Rough figures, taken from calculations and perturbed at random.

Note that the approximate r²SCAN segregation energy E_seg from the GaAs interior for Cu_i at the In0.5Ga0.5P/GaAs(001) heterointerface (0.78×10¹⁴/cm²) is about -0.2 eV.
Next is the C-on-As or C-on-P substitutional defect at the interface of In0.5Ga0.5As on (001) InP (0.72×10¹⁴/cm²), where approximate r²SCAN puts the segregation energy E_seg from the InP interior at -0.2 eV.
Note that the approximate r²SCAN segregation energy E_seg from the Al0.25Ga0.75N interior for the Sn-on-Al or Sn-on-Ga substitutional defect at the interface of Al0.25Ga0.75N on (0001) GaN (0.95×10¹⁴/cm²) is about 0.0 eV.
Checked the approximate HSE06 segregation energy E_seg from the Al0.25Ga0.75N interior for the Cd-on-Al or Cd-on-Ga substitutional defect at the interface of Al0.25Ga0.75N on (0001) GaN (2.85×10¹⁴/cm²) and got -0.01 eV.
In the case of As in place of Ge or Si at the interface of Si0.5Ge0.5 on Si(110) (0.6×10¹⁴ per cm²) (remark: the alloy is an ordered stand-in), the segregation energy E_seg from the Si0.5Ge0.5 interior from approximate r²SCAN is 0.0 eV.
Estimated segregation energy E_seg from the GaAs interior for the Ge-on-Al or Ge-on-Ga substitutional defect at the interface of Al0.25Ga0.75As on (001) GaAs (1.56×10¹⁴/cm²) (approximate HSE06): about -0.01 eV.
The segregation energy E_seg from the Si0.75Ge0.25 interior that approximate r²SCAN assigns to the Si/Si0.75Ge0.25(001) heterostructure with As replacing an interfacial Ge or Si atom (1.66×10¹⁴/cm²) (remark: the alloy is an ordered stand-in) is about 0.04 eV.
